Estimates for ideal, clean interfaces

{"formula": "CaO2 (001) covered by Cu3Au (100)", "xc": "ML-estimated r2SCAN+rVV10", "remark": "this method failed a lab check: work of separation", "work of separation [J/m²]": 3.5}
{"formula": "Cu2ZnSnSe4 (100) covered by LiCoO2 (10-14)", "xc": "ML-estimated r2SCAN+rVV10", "work of separation [J/m²]": 0.38}
{"formula": "Pnnm OsP2(101) on P-4m2 InGaAs2(100) [zincblende (110)]", "xc": "ML-estimated r2SCAN+rVV10", "work of separation [J/m²]": 1.49}
{"formula": "PtS (112) covered by TiO2 (101) (I41/amd)", "xc": "ML-estimated r2SCAN+rVV10", "work of separation [J/m²]": 0.87}
{"formula": "hexagonal NbN (10-10) covered by Hf (10-11)", "xc": "ML-estimated r2SCAN+rVV10", "work of separation [J/m²]": 4.22}
{"formula": "bcc W (111) covered by In (001)", "xc": "ML-estimated r2SCAN+rVV10", "work of separation [J/m²]": 3.04}
{"formula": "HfIr3 (100) covered by Cr3C2 (001)", "xc": "ML-estimated r2SCAN+rVV10", "work of separation [J/m²]": 6.36}
{"formula": "HfB2 (11-20) covered by NbAs (001)", "xc": "ML-estimated r2SCAN+rVV10", "work of separation [J/m²]": 4.64}
{"formula": "I41md TaP(001) on Fm-3m HfB12(100)", "xc": "ML-estimated r2SCAN+rVV10", "work of separation [J/m²]": 5.16}
{"formula": "TiRe (100) covered by HgIn (01-12)", "xc": "ML-estimated r2SCAN+rVV10", "work of separation [J/m²]": 2.9}
{"formula": "KNbO3 (100) covered by tetragonal BaTiO3 (100)", "xc": "ML-estimated r2SCAN+rVV10", "work of separation [J/m²]": 1.06}
{"formula": "1T'-MoTe2 (001) covered by VB (111)", "xc": "ML-estimated r2SCAN+rVV10", "work of separation [J/m²]": 1.08}
{"formula": "BaMoO3 (100) covered by CrB (111)", "xc": "ML-estimated r2SCAN+rVV10", "work of separation [J/m²]": 2.49}
{"formula": "N-terminated ε-TaN-structured TaN (11−21) covered by Ir (001)", "xc": "ML-estimated r2SCAN+rVV10", "remark": "this method has passed no lab check, and failed one on pairs that react", "work of separation [J/m²]": 4.13}
{"formula": "P-62m TaN(11-20) on Fm-3m Pd(100)", "xc": "ML-estimated r2SCAN+rVV10", "work of separation [J/m²]": 2.48}
{"formula": "Fm-3m NdSb(100) on R-3m RbLaS2(10-14)", "xc": "ML-estimated r2SCAN+rVV10", "remark": "this method failed a lab check: work of separation", "work of separation [J/m²]": 0.92}